Approximate values from a learned model for possibly hypothetical materials

formula; symmetry; method; elastic modulus c12 [GPa]
CdGaSbS; R3m; ML-r²SCAN+rVV10; 38
Ga8P3C4; C2/m; ML-DFT (r2SCAN); 63
Y4IrZn3; P4/mmm; ML-DFT (r2SCAN); 58
SrB2S3O13; Pnma; ML-DFT (r2SCAN); 23
K2Li2Si2TeO8; P2_1/c; ML-DFT (r2SCAN); 33
Hf4Ta4Cr2Co6Pt3; P-1; ML-DFT (r2SCAN); 140
PtTeS; Cmm2; ML-r²SCAN+rVV10; 29
CaMg2Sn2; I4/mmm; ML-DFT (r2SCAN); 30
Co2Ni6Rh; C2/m; ML-DFT (r2SCAN); 174
Ta3Sb(PO4)6; R3; ML-r²SCAN+U; 32
La4As2Se3; C2/m; ML-DFT (r2SCAN); 29
Ti4Ga3; P6/mmm; ML-DFT (r2SCAN); 65
Dy2TlIrO6; Pnma; ML-DFT (r2SCAN); 112
Y6ZnAl5; Cmmm; ML-DFT (r2SCAN); 2
LaPt2Zn4; P4_2/mnm; ML-DFT (r2SCAN); 98
Ba16ReP8I7O32; P-1; ML-DFT (r2SCAN); 30
La2HoTa2NbO12; P21/c; ML-r²SCAN+rVV10; 103
MgFe3Bi2Pd9; R-3m; ML-DFT (r2SCAN); 112
Rh5Au4N; I4mm; ML-DFT (r2SCAN); 158
Mg3Si4Al4; Immm; ML-DFT (r2SCAN); 55
RbTlO2; R-3m; ML-DFT (r2SCAN); 69
K6Fe2(CO3)4(SO4); Fddd; ML-r²SCAN+U; 30
Cu5ZnAl2; P4/mmm; ML-DFT (r2SCAN); 60
Nb2Ir2GaSb; I-42d; ML-DFT (r2SCAN); 145
TiPtAu; P4/nmm; ML-DFT (r2SCAN); 182
Sn5Ge2S; I4/mcm; ML-DFT (r2SCAN); 32
La3Pt2C2N3; I4/mmm; ML-DFT (r2SCAN); 128
TiV21In7N4; Cm; ML-DFT (r2SCAN); 84
BaCdRh2Ge2; P4mm; ML-r²SCAN+rVV10; 54
YMg2Ti2CoP6O24; Cm; ML-r²SCAN+U; 84
Y2NiTe; R3m; ML-r²SCAN+rVV10; 50
Li2SrCaBi2; P-3m1; ML-r²SCAN+rVV10; 18